H_{i} in silicon dioxide (SiO2) (space group P3_121) (growth conditions giving the lowest defect formation energy) was studied in ML-r2SCAN with HSE06 band edges (remark: further charges may be stable), where its formation energy at the VBM for charge state +1 equals -2.16 eV.